A machine-learned model estimated all of the following values to approximate the stated functional; they are not calculations or measurements. Some random noise has been added.

In this work, the segregation energy (negative when the best interface site is more stable than a site inside the semiconductor) for the Te_Si substitutional defect at the interface of Si(100) with an overlayer of Zr₅Pb₃ (remark: an idealized interface) at the ML-estimated r2SCAN meta-GGA level is -2.1 eV.
Here the segregation energy (energy change on moving the dopant from inside the semiconductor to its most stable interface site) for the Ti interstitial placed at the Pd₅B₂-on-Si(111) interface (remark: an idealized interface) is given by ML-estimated r2SCAN meta-GGA as about -1.8 eV.
As for one As atom in place of a host Ge atom at an interface site in the TaNi₂/Ge(111) stack (remark: an idealized interface), the segregation energy (energy change on moving the dopant from inside the semiconductor to its most stable interface site) with ML-estimated r2SCAN meta-GGA comes out at -1.1 eV.
For an extra Nb atom between lattice sites at an interface site in the ZrSi₂/Ge(111) stack (remark: an idealized interface), the ML-estimated r2SCAN meta-GGA segregation energy per atom (most stable interface position minus a position inside the semiconductor) is -2.2 eV.
